Surrogate-model predictions

compound & method & remark & work of separation [J/m²] \\
\hline
TiRu(100) [Pm-3m]/SrCN$_2$(01-12) [R-3m] stack & ML-estimated r2SCAN+rVV10 & this method failed a lab check: work of separation & 1.23 \\